Surrogate-model predictions for real and hypothetical materials (not first-principles results):

compound & theory & remark & energy of formation (E_form) [eV per atom] \\
\hline
Ti-Al-Si-O glass (cation ratio Ti:Al:Si = 38:35:27) & ML-r2SCAN & a learned potential made the glass & -3.02 \\